Surrogate-model predictions

According to ML-predicted r²SCAN+rVV10, Pt$_2$Te$_3$(0001) covered by WN(10$\bar{1}$0) has a work of separation (WoS) of 0.51 J/m². At the ML-predicted r²SCAN+rVV10 level, TiP$_2$S$_6$(100) covered by BiGaO$_3$(001) shows a work of separation (WoS) of 0.34 J/m². At the ML-predicted r²SCAN+rVV10 level, P63/mmc AlTi4N3(0001) on Pnma Fe3C(010) shows a work of separation (WoS) of 4.9 J/m². According to ML-predicted r²SCAN+rVV10, CsICl$_2$(10$\bar{1}$1) covered by MoP$_2$(010) (remark: this method failed a lab check: work of separation) has a work of separation (WoS) of 0.8 J/m². At the ML-predicted r²SCAN+rVV10 level, ScVO$_4$(110) covered by Ta$_3$B$_2$(100) (remark: this method failed a lab check: work of separation) shows a work of separation (WoS) of 2.11 J/m². According to ML-predicted r²SCAN+rVV10, HfIr$_3$(110) covered by ScAl$_3$(111) has a work of separation (WoS) of 4.98 J/m². According to ML-predicted r²SCAN+rVV10, AlSb(110) covered by Sc$_2$Se$_3$(001) has a work of separation (WoS) of 0.5 J/m². At the ML-predicted r²SCAN+rVV10 level, ZnAl$_2$Se$_4$(100) covered by SrBi$_2$Ta$_2$O$_9$(100) shows a work of separation (WoS) of 1.05 J/m².